Compound & Space group & System & Method & Remark & Result \\
\hline
KNa$_{2}$YGe$_{6}$O$_{15}$ & Imma & vacancy on the K sublattice (V$_\text{K}$) & ML-hybrid DFT (HSE06) & further charges may be stable & transition level above valence band (0/-1) 0.79 eV \\
RbTbGeS$_{4}$ & P2$_{1}$/m & - & ML-r2SCAN+rVV10 & - & mean electron effective mass 0.97 m_e \\
zinc-blende InN & - & In/N site exchange, charge: 0 & ML-DFT (r2SCAN) & - & energy to exchange two nearby atoms 8.66 eV \\
AcBeO$_{2}$ & P4/mmm & (101) slab & ML-DFT (r2SCAN) & - & surface energy 0.85 J/m2 \\
a-Ga$_{42}$Sb$_{31}$Se$_{27}$ & - & - & ML-hybrid DFT (HSE06) & a learned potential made the glass & predicted gap without tail states 1.68 eV \\
LiBaNpF8 & I-4 & - & ML-hybrid DFT (HSE06) & - & predicted band gap 3.21 eV \\
Co$_{2}$Si(100) on top of AlGaAs$_{2}$(100) [zincblende (110)] & - & - & ML-r2SCAN+rVV10 & this method failed a lab check & work of separation 3.03 J/m² \\
1L WS$_{2}$ covered by Si$_{0.8}$Nb$_{0.2}$O$_{2.1}$ & - & - & ML-r2SCAN with hybrid band edges & a learned potential made the glass; this method failed a lab check & electron barrier 1.31 eV \\
Pt$_{2}$Lu$_{2}$O$_{7}$ & Fd-3m & - & ML-GW (G0W0@r2SCAN) & - & predicted band gap 3.33 eV \\
Mn$_{2}$IBr$_{3}$ & P-3m1 & - & ML-r2SCAN+U+rVV10 & - & shear modulus 11.1 GPa \\
Sn$_{6}$ZnAl$_{5}$ & Immm & (001) slab & ML-RPBE & - & adsorption energy of OH by RPBE -0.22 eV \\
BaMg2Pt & Cmcm & - & ML-r2SCAN+rVV10 & - & shear modulus 20.3 GPa \\
MnIn$_{3}$CoMo & P-1 & (012) slab & ML-DFT (r2SCAN) & - & work function 4.24 eV \\
amorphous Ta86Al11Cu3 oxide & - & - & ML-r2SCAN+rVV10 & a learned potential made the glass & Young's modulus 92 GPa \\
V$_{4}$MoSe$_{10}$ & Cm & - & ML-r2SCAN+rVV10 & - & formation energy -0.81 eV/atom \\
Li$_{18}$Mg$_{3}$TcSn$_{6}$Ru$_{3}$ & Pnnm & - & ML-DFT (r2SCAN) & - & plasma frequency 2.84 eV \\
YU2O7 & C2 & - & ML-r2SCAN+U & - & mean electron effective mass 11.3 m_e \\
MgRuGe$_{2}$ & Pbam & (110) slab & ML-DFT (r2SCAN) & - & work function 3.99 eV \\
BaCd$_{3}$Te$_{4}$ & P4/mmm & calculated at 300 K & ML-r2SCAN+rVV10 & - & isotopically pure lattice thermal conductivity 0.60 W/(m K) \\
CsLu$_{3}$HfSeO$_{6}$ & R-3m & (0001) slab, from the bulk band edges & ML-DFT (r2SCAN) & - & ionization energy 1.82 eV \\
Hf$_{3}$GeAs$_{2}$Se$_{4}$S$_{6}$ & Pma2 & - & ML-DFT (r2SCAN) & - & bulk modulus 21.7 GPa \\
Cu$_{2}$Mg(AsO$_{4}$)$_{2}$ & C2 & - & ML-DFT (r2SCAN) & - & mean electron effective mass 12.7 m_e \\
Sr$_{2}$LiCa$_{2}$In$_{4}$Fe$_{2}$N$_{7}$ & Pc & - & ML-DD-r2SCANH with spin-orbit coupling & - & predicted band gap 1.32 eV \\
Ga(010)–rutile-structured ZnF$_{2}$(110) interface & - & - & ML-r2SCAN+rVV10 with HSE06 band edges & - & electron barrier 1.27 eV \\